Estimated by a model fitted to DFT

formula	space group	system	method	remark	result
zinc-blende Si₀.₅Ge₀.₅	No. 216	O-B pair (O_Ge–B_Ge), ordered alloy	ML-predicted DFT-HSE06	-	binding energy Eb (p-type limit, EF = Ev, energy cost of separating the pair) 0.55 eV
alpha-aluminium oxide	No. 167	Sn-N pair (Sn_Al–N_O)	ML-estimated DFT-HSE06	shallow levels aren't counted	E(+1/0) - E_VBM 1.99 eV
wurtzite GaN	P63mc	C on N's site next to La on Ga's site	estimated DFT-HSE06	-	binding energy Eb ((C_N–La_Ga)⁺³ formed from C_N⁺¹ + La_Ga⁺¹ + h⁺, energy cost of separating the pair) 1.32 eV
C	Fd-3m	Ge on C's site next to interstitial F	ML-predicted DFT-HSE06	-	binding energy Eb (p-type limit, EF = Ev, energy cost of separating the pair) 0.41 eV
4H-carborundum	-	F-vacancy pair (Fᵢ–Va_C)	ML-DFT-HSE06	shallow levels aren't counted	E(+3/+2) - E_VBM 0.43 eV
wurtzite aluminium nitride	-	Cl-Be pair (Clᵢ–Be_Al)	ML-estimated DFT-HSE06	-	binding energy Eb (EF = Ev + Eg/2, energy cost of separating the pair) 1.8 eV
monoclinic gallia	-	Ta-Al pair (Ta_Ga–Al_Ga)	surrogate DFT-HSE06	-	binding energy Eb (EF = Ev + Eg/2, energy cost of separating the pair) 0.03 eV
monoclinic zirconium oxide	-	Na-C pair (Naᵢ–C_O)	surrogate DFT-HSE06	shallow levels aren't counted	E(+4/−1) - E_VBM 2.73 eV
monoclinic hafnium dioxide	No. 14	Li-Hf pair (Liᵢ–Hf_O)	estimated DFT-HSE06	-	binding energy Eb ((Hf_O–Liᵢ)⁺² formed from Hf_O⁺¹ + Liᵢ⁺¹, energy cost of separating the pair) 0.2 eV
alpha-quartz silicon dioxide	-	Ge-Ca pair (Ge_Si–Ca_Si)	surrogate DFT-HSE06	shallow levels aren't counted	E(−1/−2) - E_VBM 3.2 eV
zircon-type ZrSiO₄	-	C interstitial migration, q=-2	surrogate DFT-HSE06	-	migration barrier 1.39 eV
rhombohedral lithium metatantalate	-	Co interstitial migration, q=0	ML-predicted DFT-r2SCAN	-	migration barrier 0.73 eV
bixbyite scandium(III) oxide	-	Fe interstitial migration, q=0	ML-predicted DFT-r2SCAN	-	migration barrier 0.92 eV
h-BN	P63/mmc	O on N's site next to interstitial Be	ML-estimated DFT-HSE06	-	binding energy Eb (neutral pair from neutral constituents, energy cost of separating the pair) 0.77 eV
diamond cubic Si	Fd-3m	Ag on Si's site next to interstitial Fe	ML-DFT-HSE06	-	binding energy Eb ((Ag_Si–Feᵢ)⁺¹ formed from Ag_Si⁰ + Feᵢ⁺¹, energy cost of separating the pair) 0.87 eV
HfSiO4	I41/amd	La on Hf's site next to Mg on Hf's site	estimated DFT-HSE06	-	binding energy Eb ((La_Hf–Mg_Hf)⁻³ formed from La_Hf⁻¹ + Mg_Hf⁻², energy cost of separating the pair) -0.52 eV
zinc-blende GaAs	F-43m	P on As's site next to a vacancy of As	ML-predicted DFT-HSE06	-	binding energy Eb (n-type limit, EF = Ec, energy cost of separating the pair) 0.17 eV
zinc-blende gallium(III) antimonide	-	Ta interstitial migration, q=0	ML-predicted DFT-r2SCAN	-	migration barrier 1.39 eV
2H-tungsten(IV) selenide	No. 194	Sc-Al pair (Sc_W–Al_W)	surrogate DFT-HSE06	-	binding energy Eb ((Al_W–Sc_W)⁰ formed from Al_W⁰ + Sc_W⁰, energy cost of separating the pair) 1.01 eV
tetragonal stannous oxide	-	Sb interstitial migration, q=+5	ML-predicted DFT-r2SCAN	-	migration barrier 1.57 eV
beta-trisilicon tetranitride	-	K-P pair (Kᵢ–P_N)	ML-DFT-HSE06	shallow levels aren't counted	E(+1/−1) - E_VBM 4.43 eV
AlAs	F-43m	Te migration by the interstitial mechanism, zinc-blende, charge 0	ML-estimated DFT-HSE06	-	migration barrier 1.14 eV
diamond-cubic germanium	-	Cd–vacancy pair moving on the Ge sublattice, q=+2	estimated DFT-r2SCAN	-	migration barrier 1.17 eV
2H-WS2	P63/mmc	Mo on W's site next to Ta on W's site	surrogate DFT-HSE06	-	binding energy Eb (EF = Ev + Eg/2, energy cost of separating the pair) -0.16 eV
rutile GeO2	P42/mnm	B on Ge's site next to Be on Ge's site	ML-estimated DFT-HSE06	-	binding energy Eb ((B_Ge–Be_Ge)⁰ formed from B_Ge⁰ + Be_Ge⁰, energy cost of separating the pair) 1.12 eV
InGaZnO4	P2/m	W on In's site next to Zr on In's site, an ordered alloy	ML-DFT-HSE06	shallow levels aren't counted	E(+4/+3) - E_VBM 1.85 eV
SnO2	P42/mnm	Fe migration by the vacancy mechanism, rutile, on Sn's site, paired with a vacancy of Sn, charge -5	surrogate DFT-r2SCAN	-	migration barrier 2.03 eV
bixbyite In2O3	Ia-3	Be on In's site next to Mg on In's site	ML-DFT-HSE06	shallow levels aren't counted	E(0/−1) - E_VBM 1.49 eV